ML-r²SCAN and HSE06 gives ZnPd3O7 in Pnma an electronic polarisability of 21.5 Å³ per formula unit.
ML-r²SCAN predicts that Al2AgNi3 in Fmmm has an interband ε2 (2 eV) of 12.5.
ML-r²SCAN+rVV10 shifted to the HSE06 gap gives Zn(NH3)2Br2 in C2/m a refractive index at long wavelengths of 1.75.
ML-HSE06 gives C13H7ClN2O2 in P-1 a reflectance below the gap of 0.083.
ML-r²SCAN predicts that BaAlGe5O2N7 in P-3m1 has a volume of 12.9 Å³/atom.
ML-r²SCAN+U predicts that Rb2TiVO6 in C2/m has a Poisson ratio of 0.325.
ML-r²SCAN gives GeF4 in Cmmm a r2SCAN gap without the coupling of 5.42 eV.
ML-r²SCAN+rVV10 shifted to the HSE06 gap predicts that Ta3CuH10C11NO5 in P-1 has an efficiency of an ideal solar cell 0.5 μm thick by direct absorption of 1.3 %.
ML-r²SCAN gives CaGe7P12 in R-3 a vibrational free energy (200 K) of 27.3 meV/atom.
ML-r²SCAN predicts that Sc10Si7 in P-31m has a lowest plasma frequency of 1.27 eV.
ML-r²SCAN gives Zr5Sn2Te2 in Cmce a states at Fermi level with spin-orbit coupling of 0.386 per eV per atom.
ML-r²SCAN gives Sr3Ga3SbSi2O14 in P321 an electron polaron binding of 141 meV.